1. SrAsF5 (Pbcm): ML-DFT-HSE06 estimated band gap 6.9 eV
2. tetragonal Ca3ScN3 (P4/mmm), interstitial scandium: ML-DD-RSH-CAM (remark: further charges may be stable) transition level above valence band (+1/0) 1.8 eV
3. tetragonal Ba2ZnN2(001) on monoclinic AlGa3N4(010) [wurtzite (11-20)]: ML-r2SCAN+rVV10 (remark: this method failed a lab check) work of separation 1.7 J/m²
4. tetragonal KRh40Te8 (P4/mmm): ML-r2SCAN+rVV10 shear modulus 55 GPa